Properties predicted by machine learning.

At the ML-r2SCAN level, PtCoGe2 in P21/m shows an ε2^inter(5 eV) of 13.3.
According to ML-r2SCAN, tetragonal Sc-Ir-Ga compound Sc₅IrGa₄ in P4/mmm has a cell volume per atom of 18.2 Å³/atom.
At the ML-r2SCAN level, tetragonal KNaGdNbO₅ in P4/nmm shows an electron density-of-states effective mass of 0.94 m0.
At the ML-r²SCAN+rVV10 level, trigonal Rb₂Y₂SeS₃ in P3m1 shows an electron effective mass along the c axis of 0.75 m0.